Predictions of a model fitted to DFT (not simulated directly)

According to ML-r²SCAN, quasi-harmonic to first order, monoclinic As6SiS4 in C2/m, No. 12 has a mean linear thermal expansion coefficient at 300 K from r2SCAN of 17.7 ×10⁻⁶ K⁻¹.

At the ML-r²SCAN level, triclinic NiZn2Ca3O6 in P-1, No. 2 shows a mean linear CTE at 300 K of 11.5 ×10⁻⁶ K⁻¹.

According to ML-r²SCAN, quasi-harmonic to first order, Yb10Hf4Al3Pt4Au in Pmm2 has a mean linear thermal expansion coefficient at 300 K from r2SCAN of 10.7 ×10⁻⁶ K⁻¹.

At the ML-r²SCAN level, chalcopyrite BeGeN2 shows a mean linear CTE at 300 K of 3.9 ×10⁻⁶ K⁻¹.

At the ML-r²SCAN level, orthorhombic Ti4GePt7 in I212121, No. 24 shows a mean linear CTE at 300 K of 9.5 ×10⁻⁶ K⁻¹.

At the ML-r²SCAN+U level, hexagonal YO in P-62m, No. 189 shows a mean linear CTE at 300 K of 8.4 ×10⁻⁶ K⁻¹.

According to ML-r²SCAN+rVV10, monoclinic Hg9Mg3Li12K2Te19 in C2/c, No. 15 has a mean linear CTE at 300 K of 15.9 ×10⁻⁶ K⁻¹.

According to ML-r²SCAN, quasi-harmonic to first order, tetragonal Co5NbMn4 in P4/mmm, No. 123 has a mean linear thermal expansion coefficient at 300 K from r2SCAN of 9.7 ×10⁻⁶ K⁻¹.

At the ML-r²SCAN, quasi-harmonic to first order level, Y3MnNi8 in Cm shows a mean linear thermal expansion coefficient at 300 K from r2SCAN of 12.0 ×10⁻⁶ K⁻¹.

According to ML-r²SCAN, Y3TaO7 in C2221 has a mean linear CTE at 300 K of 4.3 ×10⁻⁶ K⁻¹.

According to ML-r²SCAN, quasi-harmonic to first order, monoclinic CdAg2 in C2/c, No. 15 has a mean linear thermal expansion coefficient at 300 K from r2SCAN of 21.7 ×10⁻⁶ K⁻¹.

At the ML-r²SCAN+rVV10, quasi-harmonic to first order level, trigonal ordered Li0.5Rb0.5TeS3 in P-31c, No. 163 shows a mean linear thermal expansion coefficient at 300 K from r2SCAN of 28.5 ×10⁻⁶ K⁻¹.

According to ML-r²SCAN, hexagonal Ta7YO19 in P-6c2, No. 188 has a mean linear CTE at 300 K of 4.8 ×10⁻⁶ K⁻¹.

At the ML-r²SCAN, quasi-harmonic to first order level, triclinic MgZr4Sb4Pd3 in P-1, No. 2 shows a mean linear thermal expansion coefficient at 300 K from r2SCAN of 11.2 ×10⁻⁶ K⁻¹.

At the ML-r²SCAN, quasi-harmonic to first order level, ScFeO3 in C2/m shows a mean linear thermal expansion coefficient at 300 K from r2SCAN of 4.9 ×10⁻⁶ K⁻¹.

According to ML-r²SCAN+rVV10, quasi-harmonic to first order, TlGdSe2 in Fd-3m has a mean linear thermal expansion coefficient at 300 K from r2SCAN of 14.9 ×10⁻⁶ K⁻¹.

At the ML-r²SCAN, quasi-harmonic to first order level, hexagonal Zn4DyB in P6/mmm, No. 191 shows a mean linear thermal expansion coefficient at 300 K from r2SCAN of 15.1 ×10⁻⁶ K⁻¹.

At the ML-r²SCAN level, rhombohedral Pt15Ni24Cd in R-3c, No. 167 shows a mean linear CTE at 300 K of 10.6 ×10⁻⁶ K⁻¹.

According to ML-r²SCAN, monoclinic Ga4GeSe7 in Pc, No. 7 has a mean linear CTE at 300 K of 11.0 ×10⁻⁶ K⁻¹.

According to ML-r²SCAN, quasi-harmonic to first order, rhombohedral ordered Zr0.5Ti1.5C in R-3m, No. 166 has a mean linear thermal expansion coefficient at 300 K from r2SCAN of 5.5 ×10⁻⁶ K⁻¹.

According to ML-r²SCAN, quasi-harmonic to first order, LaY2HfTi2P3N3 in P2/m has a mean linear thermal expansion coefficient at 300 K from r2SCAN of 7.9 ×10⁻⁶ K⁻¹.

According to ML-r²SCAN, quasi-harmonic to first order, rhombohedral Cr2TaC2 in R-3m, No. 166 has a mean linear thermal expansion coefficient at 300 K from r2SCAN of 5.9 ×10⁻⁶ K⁻¹.

At the ML-r²SCAN, quasi-harmonic to first order level, rhombohedral ScTmO3 in R-3, No. 148 shows a mean linear thermal expansion coefficient at 300 K from r2SCAN of 6.2 ×10⁻⁶ K⁻¹.

According to ML-r²SCAN, quasi-harmonic to first order, trigonal AlBiTeO6 in P312, No. 149 has a mean linear thermal expansion coefficient at 300 K from r2SCAN of 6.4 ×10⁻⁶ K⁻¹.